Estimates, from a fitted model

# ML-estimated relative permittivity; ML-estimated highest zone-centre phonon frequency [cm-1]
NaNbZnO₄, 13, 790
MgMoSO₆, 7.6, 1200
PbTi0.51Sn0.49O3 (space group P4mm), 799, 690
AlHgZnCl₇, 5.6, 520
HoScS₃, 21, 360
Yb2TiNiO6, 25, 710
Y₂BrF₁₁, 5.3, 650
Ca₂CrMgO₆, 16, 800
Mg₃MnSe₄, 9, 260
Bi₀.₇In₀.₃NbCu₀.₀₀₇V₀.₀₀₆O₄.₀₂₂, 63, 880
KTa₀.₂Sb₀.₈O₃, 14, 860
SeCl₆, 5.1, 460
Sr₅V₄O₁₅, 10, 920
In1.6Bi0.4S3 (space group R-3c), 34, 340
H₂Br₃Cl₁₇, 3.9, 1400
Rb₄V₂Se₄O₃, 7.9, 840
Sr4Mn2Ge2O11, 15, 780
ZnGe4N6, 10, 890
Ca2LuNbS6, 21, 400
cadmium peroxide, 10, 840
Nb₂S₅, 17, 490
Sr₂CuGe₂O₇ (space group P4̄2₁m, tetragonal), 9, 880
Y₃PO₃, 16, 540
NaEuBr₃, 7.3, 170
NiMnF6 (space group R-3), 5.4, 600
H₂RuMoO₆, 8, 2100
Ba₄As₂.₅₂₂P₀.₀₇₈, 24, 190
In₁.₈Zr₀.₂O₃.₁₀₄, 18, 710
Ag₃NbAs₂O₉, 17, 930
EuInO₃, 17, 610
Sr₅Ta₂.₉₁Nb₁.₀₉O₁₅, 34, 910
Si2P2O, 9, 790